1. Cu2Pt3Nd (F222, #22): ML-r²SCAN real part of the dielectric constant at a wavelength of 633 nm -3.4